Machine-learning estimates, not calculations

* wurtzite AlN (space group P63mc), Ge on Al's site next to Na on Al's site: ML-hybrid DFT (HSE06) (remark: shallow levels aren't counted) transition level above valence band (+1/0) 0.76 eV
* monoclinic HfO₂, (Ca_{Hf}–Feᵢ) defect complex: surrogate hybrid DFT (HSE06) (remark: shallow levels aren't counted) transition level above valence band (+3/+2) 0.09 eV
* monoclinic ZrO₂ (space group #14), (Ga_{O}–Li_{Zr}) defect complex: ML-estimated hybrid DFT (HSE06) (remark: shallow levels aren't counted) transition level above valence band (+2/0) 2.53 eV
* α-GaN, (Be_{Ga}–Oᵢ) defect complex: ML-predicted hybrid DFT (HSE06) (remark: shallow levels aren't counted) transition level above valence band (+1/0) 0.61 eV
* β-Si₃N₄, (Cd_{Si}–V_{Si}) defect complex: ML-predicted hybrid DFT (HSE06) (remark: shallow levels aren't counted) transition level above valence band (-2/-3) 2.58 eV
* α-quartz SiO₂, (Ba_{Si}–P_{O}) defect complex: surrogate hybrid DFT (HSE06) (remark: shallow levels aren't counted) transition level above valence band (-2/-3) 6.13 eV
* Ge-I, (F_{Ge}–P_{Ge}) defect complex: surrogate hybrid DFT (HSE06) (remark: shallow levels aren't counted) transition level above valence band (+1/0) 0.31 eV
* 4H-SiC (space group P63mc), Br on C's site next to a vacancy of Si: surrogate hybrid DFT (HSE06) (remark: shallow levels aren't counted) transition level above valence band (+2/+1) 0.89 eV
* rutile SnO₂, (Ta_{Sn}–Ti_{Sn}) defect complex: surrogate hybrid DFT (HSE06) (remark: shallow levels aren't counted) transition level above valence band (+2/+1) 0.08 eV
* diamond cubic Si, (C_{Si}–Y_{Si}) defect complex: surrogate hybrid DFT (HSE06) (remark: shallow levels aren't counted) transition level above valence band (0/-1) 0.49 eV
* hexagonal La2O3 (space group P-3m1), Fe on La's site next to interstitial H: ML-hybrid DFT (HSE06) (remark: shallow levels aren't counted) transition level above valence band (0/-2) 3.51 eV
* zinc-blende SiGe (space group #216), (Ni_{Si}–Hᵢ) defect complex, atomically ordered alloy: surrogate hybrid DFT (HSE06) (remark: shallow levels aren't counted) transition level above valence band (0/-1) 0.56 eV
* alpha-Al₂O₃, (C_{O}–Nᵢ) defect complex: surrogate hybrid DFT (HSE06) (remark: shallow levels aren't counted) transition level above valence band (+5/+3) 1.05 eV
* hexagonal GeO₂, (Ni_{Ge}–V_{O}) defect complex: ML-predicted hybrid DFT (HSE06) (remark: shallow levels aren't counted) transition level above valence band (0/-1) 4.04 eV
* β-Ga2O3 (space group C2/m), Mo on Ga's site next to interstitial Mn: ML-hybrid DFT (HSE06) (remark: shallow levels aren't counted) transition level above valence band (+1/0) 3.46 eV
* wurtzite ZnO (space group #186), (Ag_{Zn}–C_{O}) defect complex: ML-hybrid DFT (HSE06) (remark: shallow levels aren't counted) transition level above valence band (+1/0) 1.63 eV